CsNbF6 (space group R-3m)
functional: ML-r2SCAN
m_e* (∥ ab): 25 mₑ

GdK2RbF6 (space group R3)
functional: ML-r2SCAN
m_e* (∥ ab): 0.8 mₑ